Machine-learning estimates, not calculations

ML-predicted HSE06 hybrid DFT run on bixbyite In2O3, complex formed by a Te atom occupying an O lattice site and a vanadium interstitial defect (remark: shallow levels aren't counted) finished: transition level ε(+5/+3) measured from the VBM = 0.61 eV
ML-predicted HSE06 run on wurtzite GaN (P63mc), complex of C substituting for Ga and Sr at a Ga site (remark: shallow levels aren't counted) finished: transition level above valence band (+2/+1) = 0.06 eV
estimated HSE06 run on orthorhombic Si2N2O, Se replacing a N atom paired with interstitial C (remark: shallow levels aren't counted) finished: transition level above valence band (+1/0) = 3.04 eV
ML-estimated HSE06 run on monoclinic HfO2 (P21/c), Hf monovacancy directly beside Ba on the Hf sublattice (remark: shallow levels aren't counted) finished: -4/-6 thermodynamic level (from VBM) = 3.08 eV
ML-HSE06 run on wurtzite ZnO, I atom occupying an O site paired with Nb at a Zn site (remark: shallow levels aren't counted) finished: +2/+1 level relative to the VBM = 2.48 eV
estimated HSE06 run on HfZrO4 (Pc), complex of Ge in place of one Hf atom and an O atom at an interstitial site, an ordered alloy (remark: shallow levels aren't counted) finished: transition level above valence band (+2/0) = 1.03 eV
estimated HSE06 run on β-Ga2O3, complex of Ca at a site normally held by Ga and one Ni atom in an interstitial position at nearest-neighbour separation (remark: shallow levels aren't counted) finished: ε(+1/0) above the valence band maximum = 2.99 eV
ML-predicted HSE06 run on θ-Al2O3, F_O-Li_Al complex (remark: shallow levels aren't counted) finished: ε(+1/0) above the valence band maximum = 0.59 eV
ML-estimated HSE06 run on c-BN, nearest-neighbour pair of substitutional C on the N site and Ga at a site normally held by B (remark: shallow levels aren't counted) finished: thermodynamic +1/0 level above the valence band = 0.57 eV
ML-estimated HSE06 run on bulk 2H-WSe2, C_Se-O_Se pair (remark: shallow levels aren't counted) finished: position of the 0/-1 level above the VBM = 0.46 eV
surrogate HSE06 run on diamond, Al on C's site next to interstitial Cl (remark: shallow levels aren't counted) finished: +2/+1 thermodynamic level (from VBM) = 0.14 eV
ML-predicted HSE06 run on rock-salt MgO, single In atom replacing Mg and F on the O sublattice on neighbouring sites (remark: shallow levels aren't counted) finished: 0/-1 ionization level above the VBM = 6.52 eV
ML-predicted HSE06 run on zinc-blende ZnS (F-43m), interstitial Be atom adjacent to the Hf_Zn substitutional defect (remark: shallow levels aren't counted) finished: ε(+1/0) above the valence band maximum = 2.61 eV
surrogate HSE06 run on litharge-type SnO, complex of one In atom in place of a host Sn atom and In at a site normally held by Sn at nearest-neighbour separation (remark: shallow levels aren't counted) finished: ε(-1/-2) referenced to the valence band edge = 0.27 eV
ML-estimated HSE06 run on zinc-blende GaAs, complex of substitutional silver on the gallium sublattice and a V_Ga vacancy (remark: shallow levels aren't counted) finished: transition level above valence band (0/-1) = 0.36 eV
ML-predicted HSE06 run on rutile SnO2, nearest-neighbor pair of silicon substituting for tin and lanthanum substituting for tin (remark: shallow levels aren't counted) finished: +1/0 thermodynamic level (from VBM) = 0.59 eV
estimated HSE06 run on bixbyite Sc2O3, Zn-on-Sc substitution in the first coordination shell of substitutional Na on the Sc site (remark: shallow levels aren't counted) finished: transition level above valence band (+1/0) = 0.71 eV
ML-estimated HSE06 run on monoclinic ZrO2 (P21/c), C replacing a Zr atom next to a Na atom at an interstitial site (remark: shallow levels aren't counted) finished: ε(-3/-4) referenced to the valence band edge = 5.15 eV
surrogate HSE06 run on diamond cubic Si, interstitial Fe next to interstitial Mn (remark: shallow levels aren't counted) finished: transition level above valence band (+1/0) = 1.02 eV
ML-estimated HSE06 run on rutile GeO2, complex of interstitial carbon and an extra, interstitial oxygen atom (remark: shallow levels aren't counted) finished: energy of the 0/-1 transition above the valence band top = 3.42 eV
ML-estimated HSE06 run on diamond-cubic Ge (Fd-3m), Ag on the Ge site next to W replacing a Ge atom (remark: shallow levels aren't counted) finished: 0/-1 ionization level above the VBM = 0.54 eV
ML-estimated HSE06 run on alpha-quartz SiO2 (P3221), C on Si's site next to Te on O's site (remark: shallow levels aren't counted) finished: (0/-2) level measured from the valence band maximum = 7.03 eV
ML-estimated HSE06 run on 4H-SiC, Co_C substitutional defect paired with the Pd-on-Si substitution at nearest-neighbour distance (remark: shallow levels aren't counted) finished: ε(-1/-2) − E_V = 2.65 eV
ML-estimated HSE06 run on crystalline InGaZnO4, with Ga and Zn ordered in rows, Y_Zn substitutional defect and the W-on-In substitution side by side (remark: shallow levels aren't counted) finished: transition level above valence band (+3/+2) = 2.32 eV